Machine-learning estimates, not calculations

SrTa2O6(100)/CaPtF6(01-12) by surrogate r2SCAN+rVV10 => separation work 1.04 J m⁻²
TiW(100) [bcc (100)]/RuO2(110) by surrogate r2SCAN+rVV10 => separation work 6.28 J m⁻²